Estimated by a model fitted to DFT

Task: estimate the ML-predicted r2SCAN+rVV10 result for a cubic CoSi2(111)/hexagonal Er(0001) stack.
Answer: interfacial work of separation 4.2 J m-2

Task: estimate the ML-predicted r2SCAN+rVV10 result for a tetragonal RuO2(100)/orthorhombic Ag2GeO3(011) stack (remark: this method failed a lab check: work of separation).
Answer: interfacial work of separation 1.6 J m-2

Q: What does ML-predicted r2SCAN+rVV10 give for a cubic TaN(100)/rhombohedral Y2C(10-14) stack?
A: The interfacial work of separation is 2.4 J m-2.

Task: estimate the ML-predicted r2SCAN+rVV10 result for a cubic YbIn(110)/trigonal Co2AlSi2(0001) stack.
Answer: interfacial work of separation 2.4 J m-2

Task: estimate the ML-predicted r2SCAN+rVV10 result for a tetragonal TaP(101)/monoclinic MoO2(010) stack.
Answer: interfacial work of separation 2.2 J m-2

Task: estimate the ML-predicted r2SCAN+rVV10 result for a cubic MgS(100)/hexagonal MnTe(10-12) stack.
Answer: interfacial work of separation 0.4 J m-2

Q: What does ML-predicted r2SCAN+rVV10 give for a cubic Co(100)/monoclinic SrGa4O7(110) stack (remark: this method failed a lab check: work of separation)?
A: The interfacial work of separation is 1.3 J m-2.

Q: What does ML-predicted r2SCAN+rVV10 give for V(110) in contact with O-terminated delafossite-structured PdCoO2(0001) (remark: this method has passed no lab check, and failed one on pairs that react)?
A: The interfacial work of separation is 6.4 J m-2.

Task: estimate the ML-predicted r2SCAN+rVV10 result for an orthorhombic Hf3AlN(001)/tetragonal MgH2(110) stack (remark: this method failed a lab check: work of separation).
Answer: interfacial work of separation 2 J m-2

Q: What does ML-predicted r2SCAN+rVV10 give for a cubic Pt(110)/rhombohedral Ba3As2O8(0001) stack (remark: this method failed a lab check: work of separation)?
A: The interfacial work of separation is 0.7 J m-2.

Task: estimate the ML-predicted r2SCAN+rVV10 result for an orthorhombic Ti6Ge5(010)/cubic RbF(100) stack (remark: this method failed a lab check: work of separation).
Answer: interfacial work of separation 0.8 J m-2

Task: estimate the ML-predicted r2SCAN+rVV10 result for a tetragonal Rb2HgO2(101)/trigonal MgI2(01-11) stack.
Answer: interfacial work of separation 1 J m-2